Surrogate-model predictions for possibly hypothetical materials (not calculations):

Calculations on Fe<sub>2</sub>MoO<sub>4</sub> (C2/c, #15) with ML-HSE06 yield a predicted band gap of 1.32 eV.
With ML-HSE06, we obtain for RbCuInCl<sub>6</sub> (C2, #5) a predicted band gap of 2.95 eV.
Calculations on Ga<sub>6</sub>Si<sub>2</sub>GeBi<sub>3</sub>Se<sub>6</sub> (Pmm2, #25) with ML-HSE06 with spin-orbit coupling yield a predicted band gap of 0.10 eV.
With ML-HSE06, we obtain for PaSiPS<sub>6</sub> (R3, #146) a predicted band gap of 2.08 eV.
Calculations on Ru<sub>2</sub>PdSn (Fm-3m, #225) with ML-HSE06 yield a predicted band gap of 0.00 eV.
Calculations on InGa3Se4 (Pm) with ML-HSE06 yield a predicted band gap of 1.87 eV.
With ML-HSE06, we obtain for C<sub>9</sub>H<sub>12</sub>N<sub>8</sub> (P-1, #2) a predicted band gap of 4.19 eV.
Calculations on Al<sub>2</sub>ZnSe<sub>2</sub> (C2/m, #12) with ML-HSE06 yield a predicted band gap of 0.08 eV.